Surrogate-model predictions for known or invented materials (not first-principles results):

With ML-DFT (r2SCAN), we obtain for orthorhombic Al$_{2}$GeZr$_{3}$ (#36) a modulus of rigidity of 72 GPa.